Surrogate-model predictions

We ran ML-predicted HSE06 on W substituting for Hf next to C substituting for O in monoclinic HfO2 and found that its E_bind for C_O[−2] + W_Hf[0] ⇌ (C_O–W_Hf)[−2] (isolated defects minus complex) is 0.7 eV.